Estimates from a network trained on simulations for possibly hypothetical materials:

- Ca2Bi2Pt3Se2O9 (C2/m): ML-DFT (r2SCAN) (remark: without LO-TO splitting) ω_max(Γ) 647 cm-1
- SrZnZr2N4 (Cmcm): ML-DFT (r2SCAN) (remark: without LO-TO splitting) ω_max(Γ) 764 cm-1